Estimates for ideal, clean interfaces

Formula & Functional & Remark & Work of separation [J m⁻²] \\
\hline
P$\bar{3}$m1 TiSe$_{2}$(0001)/Pmmn TaNi$_{3}$(010) interface & ML-predicted r²SCAN+rVV10 & - & 2.12 \\
P$\bar{6}$m2 WC(11$\bar{2}$0)/F$\bar{4}$3m GaAs(110) interface & ML-predicted r²SCAN+rVV10 & this method failed a lab check: work of separation & 2.05 \\
Fd$\bar{3}$m YIr$_{2}$(111)/P6$_{3}$/mcm Hf$_{5}$Si$_{3}$(0001) interface & ML-predicted r²SCAN+rVV10 & - & 4.78 \\
Pnma CoB(001)/Cmcm InVO$_{4}$(011) interface & ML-predicted r²SCAN+rVV10 & this method failed a lab check: work of separation & 1.94 \\